Compound	Symmetry	Functional	Result
Pt6SnC	R-3	ML-r2SCAN meta-GGA	plasma frequency 2.63 eV
Mn4IrCu3	P4mm	ML-r2SCAN meta-GGA	plasma frequency 3.19 eV
PrRe2SiC	Cmcm	ML-r2SCAN meta-GGA	plasma frequency 3.16 eV
Y3Cu2Ge3	Cmcm	ML-r2SCAN meta-GGA	plasma frequency 2.45 eV
AgIn2Zn	R3m	ML-r2SCAN meta-GGA	plasma frequency 8.08 eV
Hf2TiSe4As4	Pm	ML-r2SCAN meta-GGA	plasma frequency 1.48 eV
Ti2MnB2	P4/mbm	ML-r2SCAN meta-GGA	plasma frequency 3.36 eV
Sc2CoCuN	P4/mmm	ML-r2SCAN meta-GGA	plasma frequency 3.48 eV
V3Cr3Mn2	Pmmm	ML-r2SCAN meta-GGA	plasma energy in r2SCAN 4.07 eV
Y2ZnSe	Pm	ML-r2SCAN meta-GGA	plasma frequency 2.90 eV
HfCrGe	P4mm	ML-r2SCAN meta-GGA	plasma frequency 3.00 eV
AgCuAsSe4	I-4	ML-r2SCAN meta-GGA	plasma frequency 2.06 eV